We used a machine-learned model to estimate what the named method would give for every value below; these are not calculations or measurements. Some random noise has been added.

Result for a vacancy left by a missing F atom and Re on the Ca sublattice side by side in CaF2, ML-predicted HSE06 level, pair dissociation energy (energy needed to split the neutral pair into isolated neutral defects): about -0.59 eV.
Within ML-predicted r2SCAN+rVV10, the relaxed work of separation (impurity left on the energetically preferred surface) for Zr(0001)/Ti-ended aluminium diboride-type TiB2(0001) with Mn impurities at 1.4e15 cm⁻² between film and substrate (remark: this method has passed no lab check, and failed one on pairs that react) comes to about 5.01 J/m².
We report the ML-predicted HSE06 pair binding strength (energy by which the neutral pair lies below its separate neutral constituents) for the Ga vacancy paired with interstitial Au at nearest-neighbour distance in zinc-blende GaP as about 4.0 eV.
Entry for the O interstitial at the SiGe(001) face beneath a layer of Ir2Si (remark: an idealized interface): ML-predicted r2SCAN minimum segregation energy (interface minus semiconductor interior, at the most favourable site) = -0.7 eV.
In this work, the binding energy (cost of moving the two defects far apart, all species neutral) for the V_W defect and Au occupying one W site side by side in WSe2 (P63/mmc) at the ML-predicted HSE06 level is about 0.4 eV.
Note that the ML-predicted HSE06 binding energy (drop in energy from two distant neutral defects to one neutral pair) for Br on the N sublattice in the first coordination shell of the Ni interstitial in GaN (P63mc) is about 0.39 eV.
Method: ML-predicted r2SCAN; property: work of separation (relaxed separated slabs minus the joined interface, per unit area, with the impurity on its preferred side); structure: Zr-ended aluminium diboride-type ZrB2(0001) coated with Sb(0001), with 9.6e14 B atoms per square centimetre at the boundary (remark: not checked against measurements); value: 1.59 J/m2.
For the work of separation for an overlayer of Zn(0001) on AlF3(01-12) (rhombohedral trifluoride structure) with 0.67 ML of Mn at the buried interface (remark: this method failed a lab check: a work of adhesion's change between two substrates), the ML-predicted r2SCAN+rVV10 value is 0.3 J/m².
Property: binding energy (separated minus paired, all defects neutral); system: a single Al atom replacing Si immediately neighbouring a single Zr atom replacing Si in 3C-SiC; ML-predicted HSE06 value: about 0.2 eV.
